This document contains no calculations or measurements, only machine-learned estimates of what each named method would give. Some random noise has been added.

The short answer is that the ML-estimated HSE06 pair binding energy (neutral pair from neutral constituents, energy released on pairing) for a complex of Ru replacing Si and an interstitial Ru atom in zinc-blende silicon carbide is about 2.7 eV.
The bulk-to-interface segregation energy obtained with ML-estimated r2SCAN for Y₀.₈Al₀.₂O₁.₅ on Si(001) with an extra gold atom between lattice sites at the interface (remark: an idealized interface; a learned potential made the glass) is about -1.78 eV.
For the H–Ti complex (H_i–Ti_i) in zircon-type hafnium(IV) silicate, the pair binding energy for neutral pair from neutral constituents (> 0 is attractive) expected from ML-estimated HSE06 is about 1.07 eV.
For the iron interstitial at an interface site in the SiO₁.₂₂N₀.₅₂/SiGe(001) stack (remark: an idealized interface; a learned potential made the glass), ML-estimated r2SCAN gives the interfacial dopant segregation energy as -1.0 eV.
Using ML-estimated r2SCAN, we find that the segregation energy per atom (most stable interface position minus a position inside the semiconductor) for substitutional arsenic on the Ge site located at the Ge(001)/CaAg (relaxed from COD 1509163) boundary (remark: an idealized interface) is -1.99 eV.
In the case of gallium on the Si sublattice at the AuCu₃/SiGe(001) interface (remark: an idealized interface), the segregation energy from ML-estimated r2SCAN is about -0.62 eV.
We report the ML-estimated HSE06 binding energy Eb (neutral pair from neutral constituents, positive = bound) for a defect pair of a substitutional O dopant and a substitutional Sn dopant in diamond cubic Si (Fd-3m, no. 227) as 0.8 eV.
System: an overlayer of Ag(111) on Ta-terminated tungsten carbide-structured TaN(101̄1) with boron at a coverage of 0.62 ML at the buried interface (remark: not checked against measurements); functional: ML-estimated r2SCAN; work of separation: 1.76 J m⁻².
Result for the N_i-Nb_i complex in fluorite cerium dioxide, ML-estimated HSE06 level, E_bind for neutral pair from neutral constituents (positive if bound): 2.79 eV.
For an interstitial zirconium atom at the plane of contact between TiNi₂Ga and Si(111) (remark: an idealized interface), the dopant segregation energy (positive if the dopant prefers the semiconductor interior to every interface site) at the ML-estimated r2SCAN level of theory is about -1.99 eV.
